# Predictions of a model fitted to DFT for real and hypothetical materials (not first-principles results)

ML-DFT (r2SCAN) predicts that In1 La1 Ni1 [P-62m] has a free-carrier plasma frequency of 3.08 eV.
ML-r2SCAN+rVV10 predicts that B1 Ta4 Te8 [Pbam] has a free-carrier plasma frequency of 1.73 eV.
ML-DFT (r2SCAN) gives Ir1 Ni3 Pt3 [Immm] a free-carrier plasma frequency of 4.92 eV.
ML-DFT (r2SCAN) gives Ir1 Pt1 Si2 [Pmn2₁] a free-carrier plasma frequency of 4.15 eV.
ML-DFT (r2SCAN) predicts that C2 Cd2 Ta1 Ti3 [R3m] has a free-carrier plasma frequency of 3.50 eV.
ML-DFT (r2SCAN) predicts that Cr5 Mn1 Nb6 [Immm] has a free-carrier plasma frequency of 5.49 eV.
ML-DFT (r2SCAN) gives Ti17CrNi3Bi6Sb2 [Pm] a free-carrier plasma frequency of 1.45 eV.
ML-DFT (r2SCAN) predicts that Pb4 Pt1 [Ccce] has a free-carrier plasma frequency of 4.02 eV.